Properties predicted by machine learning for materials that may not exist (not calculations)

[ML-r²SCAN+rVV10] Pmn2_1 Cu2HgSiS4(110)/Fm-3m lithium sulfide (111): interface dipole barrier = 1.09 eV
[ML-r²SCAN+rVV10] Pm-3m YAg(100)/P6_3/mmc tungsten disulfide (0001): interface dipole barrier = -1.31 eV
[ML-r²SCAN+rVV10] Pm-3m strontium titanate (100)/I4mm PZT 50/50 (110) [perovskite (100)]: interface dipole barrier = 0.24 eV
[ML-r²SCAN+rVV10] F-43m ScPtSb(110)/Pmn2_1 copper cadmium germanium sulfide (110): interface dipole barrier = -0.38 eV
[ML-r²SCAN+rVV10] Fm-3m rubidium oxide (100)/Fm-3m lead sulfide (111): interface dipole barrier = -2.61 eV
[ML-r²SCAN+rVV10] P4/mmm TiAlN2(001) [rock salt (100)]/Pnma gadolinium aluminate (001): interface dipole barrier = -0.87 eV
[ML-r²SCAN+rVV10] Cmcm zirconium disilicide (001)/I-42d silver gallium telluride (101): interface dipole barrier = -0.18 eV
[ML-r²SCAN+rVV10] P-6m2 NbN(10-10) on R-3c GaF3(0001): interface dipole barrier = -2.22 eV
[ML-r²SCAN+rVV10] R-3m CdCl2(0001) on Fm-3m CaO(100): interface dipole barrier = 0.07 eV
[ML-r²SCAN+rVV10] I-42m Cu2ZnSiTe4(001)/P-1 In4Sn3O12(100), fit 2: interface dipole barrier = -0.46 eV
[ML-r²SCAN+rVV10] R-3m Bi2Te2Se(0001)/R-3c praseodymium aluminate (10-11): interface dipole barrier = 0.28 eV
[ML-r²SCAN+rVV10] P-3m1 calcium iodide (0001)/Cmcm tin selenide (111): interface dipole barrier = -0.23 eV